Approximate values from a learned model for known or invented materials:

| crystal | functional | remark | φ_Bn [eV] |
|---|---|---|---|
| face-centered cubic Pd(111) deposited on orthorhombic AlGaN₂(010) [wurtzite (10-10)], coincidence cell 4 | ML-r2SCAN+rVV10 with HSE06 band edges | this method failed a lab check | 2.51 |